Estimates, from a fitted model

Columns: ML-estimated thermal conductivity [W m⁻¹ K⁻¹]; ML-estimated formation enthalpy [eV/atom]; ML-estimated atomic volume [Å³ per atom]; ML-estimated Debye θ [kelvins]
Ca2.958Sr0.003Fe0.0842Co0.0149Ga1.94Si3O12 5.7 -3.1 10.78 712
Ba1 Nb2 O7 Rb2 1.4 -2.9 15.70 355
Cl11 H2 Mn11 N1 1.4 -1.0 18.99 252
Al3 C3 Ho1 (P6_3/mmc, no. 194) 10 -0.50 12.39 672
Y0.08Gd0.92I3 0.65 -1.6 41.8 121
Ca2.4Fe0.6Al2Si3O12H0.28 4.0 -3.2 10.50 718
Si2Pt 30 -0.44 15.51 361
Ca1.008Mg0.984Fe0.0035Co0.0015Sr0.003C2O6 5.5 -2.4 10.61 581
Cl2 Rb1 Tl1 0.58 -1.6 32.9 138
Ce3In0.7Y0.3O0.87 2.3 -1.3 26.3 207
Ge10 Rb6 S23 1.4 -0.80 26.6 207
Al0.3Ga0.7P 30 -0.60 20.3 457
Cr3 O8 V1 6.2 -2.2 9.74 661
Bi3 Ga5 O12 (Ia-3d, no. 230) 4.1 -1.8 12.85 384
Ta0.97Sc0.03Al3 11 -0.32 15.85 526
Na1 O5 Si1 Ta1 2.7 -3.0 12.35 468